compound & space group & case & theory & remark & result \\
\hline
a-SiO$_{2}$–GeO$_{2}$–TiO$_{2}$–P$_{2}$O$_{5}$ (65.3 mol% SiO$_{2}$, 18.7 mol% GeO$_{2}$, 12.4 mol% TiO$_{2}$, 3.6 mol% P$_{2}$O$_{5}$) & - & - & ML-DFT (r2SCAN) & a learned potential made the glass & static relative permittivity ε$_{r}$ 4.8 \\
tetragonal HgGa$_{2}$Se$_{4}$ & I-4 & - & ML-r2SCAN and r2SCAN+rVV10 & - & low-frequency dielectric constant 12 \\
SiC(111)B [F-43m] on top of LaOF(100) [P4/nmm] & - & - & ML-r2SCAN+rVV10 with HSE06 band edges & - & valence band offset E$_{v}$(SiC) − E$_{v}$(LaOF) 2.3 eV \\
monoclinic NaSmNiWO$_{6}$ & P2$_{1}$/m & (010) face, from the bulk band edges & ML-r2SCAN+U & 4f levels left out & ionisation energy 6.8 eV \\
1L-WSi$_{2}$N$_{4}$/Pb(110) interface & - & - & ML-r2SCAN+rVV10 & - & ideal work of separation (unrelaxed) 0.3 J/m2 \\
a-SiO$_{2}$–La$_{2}$O$_{3}$ (90.7 mol% SiO$_{2}$, 9.3 mol% La$_{2}$O$_{3}$) & - & - & ML-DFT (r2SCAN) & a learned potential made the glass & per-atom formation energy -3.0 eV atom⁻¹ \\
interface of In$_{0.3125}$Al$_{0.6875}$As$_{0.25}$Sb$_{0.75}$ with In$_{0.5}$Al$_{0.5}$As$_{0.5}$Sb$_{0.5}$, (110) orientation, at the in-plane lattice constant of In$_{0.25}$Al$_{0.125}$Ga$_{0.625}$As & - & - & ML-HSE06 with spin–orbit coupling & this method failed a lab check & valence band offset E$_{v}$(In$_{0.3125}$Al$_{0.6875}$As$_{0.25}$Sb$_{0.75}$) − E$_{v}$(In$_{0.5}$Al$_{0.5}$As$_{0.5}$Sb$_{0.5}$) 0.2 eV \\
amorphous C8Se92 & - & - & ML-r2SCAN with HSE06's shift & a learned potential made the glass; this method failed a lab check & predicted Tauc gap energy E$_{T}$ 1.5 eV \\
Ti2V & Cmmm & - & ML-r2SCAN+rVV10 & - & bulk modulus B$_{0}$ 110 GPa \\
trigonal SrZnS$_{2}$ & P3$_{1}$21 & - & ML-DFT (r2SCAN) & - & CBM effective mass 0.3 m_e \\
monoclinic Mn$_{2}$Pd$_{6}$Pt & C2/m & - & ML-DFT (r2SCAN) & - & plasma frequency ω$_{p}$ 3.5 eV \\
monoclinic BiO(NO$_{3}$) & P2$_{1}$/m & (001) face & ML-DFT (r2SCAN) & - & ionisation energy 8.0 eV \\